Calculated results with some random noise added

compound  space group  case  theory  remark  result
diamond  -  Li atom at an interstitial site, q = +1  approximate r2SCAN  -  migration barrier (in all three dimensions) 2.03 eV
θ-Al2O3  -  La(i) carrying total charge +3  approximate r2SCAN  -  activation energy for migration (along [0 1 0]) 2.04 eV
rhombohedral YOF  -  Au interstitial in the -1 charge state  approximate r2SCAN  In r2SCAN a form with the displaced host atom further from the guest, or the host further rearranged, lies up to 0.4 eV below the lowest compact form  migration barrier (within the (0 0 1) plane) 0.59 eV
orthorhombic YF3  -  Fe atom at an interstitial site with charge +3, unpaired electrons: 5  approximate r2SCAN  -  hopping barrier for long-range diffusion (along [0 1 0]) 2.03 eV
AlAs  -  interstitial C carrying total charge -2, zinc-blende  approximate HSE06  -  diffusion barrier (in all three dimensions) 1.04 eV
Si3N4  P63/m  interstitial Ti atom in the +2 charge state, β-phase, unpaired electrons: 2  approximate r2SCAN  -  migration barrier (along [0 0 1]) 0.67 eV
fluorite-type calcium fluoride  -  vanadium interstitial migration, triply positive, unpaired electrons: 2  approximate r2SCAN  r2SCAN's barrier changed by -0.44 eV from the smaller supercell to the larger, so it may not be converged in the cell's size  three-dimensional migration energy 2.22 eV
zinc-blende GaSb  -  interstitially diffusing Si in the +2 charge state  approximate HSE06  -  activation energy for migration (in all three dimensions) 1.64 eV
In2O3  Ia-3  Fe migration by the interstitial mechanism, bixbyite, charge +3, unpaired electrons: 5  approximate r2SCAN  -  energy barrier for diffusion (excluding formation) (in all three dimensions) 1.2 eV
bulk hexagonal BN  -  Sb_int in charge state -1  approximate r2SCAN  The lowest form's or the saddle's largest moves, in the smaller cell and then in HSE06, add up to over 0.8 Å, so HSE06's value is less sure  hopping barrier for long-range diffusion (within the (0 0 1) plane) 0.22 eV
Ru  P63/mmc  Zn on the Ru site paired with a Ru vacancy, hcp  approximate r2SCAN  -  migration barrier (in all three dimensions) 2.27 eV
Ir  Fm3̄m  vacancy-assisted diffusion of substitutional vanadium on iridium sites, fcc  approximate r²SCAN  -  migration barrier (in all three dimensions) 2.75 eV